Values estimated by a neural network for known or invented materials (not first-principles results):

When the (110) surface of GaCuBi6Au2 (P4/mmm) is calculated with ML-r²SCAN+rVV10, the surface energy is 0.5 J/m². When Al₃Au₅Sr₂ (Ibam) is calculated with ML-r2SCAN meta-GGA, the bulk modulus is 79 GPa.